Estimated by a model fitted to DFT

A fluorine substitutional on oxygen neighboring beryllium at an interstitial site in o-hafnium(IV) oxide (Pca21, #29) was studied in ML-estimated HSE06 (remark: shallow levels aren't counted), where its (−1/−3) CTL above the VBM equals 5.43 eV.
Vanadium migration by the vacancy mechanism in SiC (F-43m) (3C, on Si's site, paired with a vacancy of Si, charge -1) was studied in estimated r²SCAN, where its migration barrier equals 4.48 eV.
A manganese substitutional on zirconium neighboring an yttrium substitutional on zirconium in monoclinic zirconium(IV) oxide (P21/c, #14) was studied in ML-predicted HSE06, where its complex binding energy (Fermi energy at the conduction band edge, energy released on pairing) equals -0.35 eV.
Rhenium interstitial migration in corundum aluminum(III) oxide (R-3c, #167) (charge state +1) was studied in estimated r²SCAN, where its migration barrier equals 3.52 eV.